Formula  Space group  Case  Method  Remark  (+/0) charge transition level above the VBM [eV]
Mn3Se7O17  P21, #4  selenium vacancy (VSe)  ML-DD-RSH-CAM  further charges may be stable  1.43
ordered GaP0.125As0.875  F-43m, #216  phosphorus-on-gallium antisite (PGa)  ML-r2SCAN with HSE06 band edges  further charges may be stable  0.88
KNd(SO4)2  C2/m  Nd on K's site  ML-r2SCAN with HSE06 band edges  further charges may be stable; 4f levels left out  4.98
PtGe3As2  P1, #1  selenium dopant on an arsenic site (SeAs)  ML-DFT-HSE06  further charges may be stable  0.40
HgCdO2  R-3m  F on O's site  ML-DFT-HSE06  further charges may be stable  1.76
Ca2Mo3O8  P63mc, #186  oxygen vacancy (VO)  ML-r2SCAN with HSE06 band edges  further charges may be stable  1.29
SrO (strontium oxide)  R3m, #160  oxygen-on-strontium antisite (OSr)  ML-DD-RSH-CAM  further charges may be stable  1.71
Ga2Se3 (gallium(III) selenide)  I41/amd, #141  gallium-on-selenium antisite (GaSe)  ML-DFT-HSE06  further charges may be stable  1.26
HgAl4Sb4Te  R3m  Sb vacancy  ML-DFT-HSE06  further charges may be stable  0.35
Hf2(SiN2)N2  P-3m1, #164  niobium dopant on a hafnium site (NbHf)  ML-r2SCAN with HSE06 band edges  further charges may be stable  2.29
MgSi2B12  Cm, #8  interstitial boron (B_i)  ML-DFT-HSE06  further charges may be stable  1.64
Li3SbS4 (lithium thioantimonate)  P21, #4  sulfur-on-lithium antisite (SLi)  ML-DFT-HSE06  further charges may be stable  1.55
ZnSiO3  C2/c  Nb on Si's site  ML-DFT-HSE06  further charges may be stable  4.02
ordered Mg0.5Cd0.5Te  P-4m2, #115  europium dopant on a magnesium site (EuMg)  ML-DFT-HSE06  further charges may be stable  0.33
ordered inverse spinel magnesium gallate  P4122, #91  chlorine dopant on an oxygen site (ClO)  ML-DFT-HSE06  further charges may be stable  4.75
ZnS (zinc sulfide)  F-43m, #216  iron dopant on a zinc site (FeZn)  ML-DFT-HSE06  further charges may be stable  0.74
ordered ZnTe0.5S0.5  R3m, #160  sulfur-on-zinc antisite (SZn)  ML-DFT-HSE06  further charges may be stable  0.08
Y2Hf2O5Te2  I4/mmm, #139  oxygen vacancy (VO)  ML-r2SCAN with HSE06 band edges  further charges may be stable  0.85
B3AlN4  Cm, #8  nitrogen vacancy (VN)  ML-r2SCAN with HSE06 band edges  further charges may be stable  4.20
Zr2RuPdBi2  I-42d, #122  ruthenium vacancy (VRu)  ML-r2SCAN with HSE06 band edges  further charges may be stable  0.78
SrAg2MgNb2O8  P-3  La on Sr's site  ML-DFT-HSE06  further charges may be stable  3.82
double perovskite lanthanum zinc titanate  -  fluorine dopant on an oxygen site (FO)  ML-r2SCAN with HSE06 band edges  further charges may be stable  3.94
SnSe2 (tin diselenide)  P-3m1, #164  nickel dopant on a tin site (NiSn)  ML-r2SCAN+rVV10 with HSE06 band edges  further charges may be stable  0.19
orthorhombic scandium molybdate  -  carbon dopant on an oxygen site (CO)  ML-r2SCAN with HSE06 band edges  further charges may be stable  3.52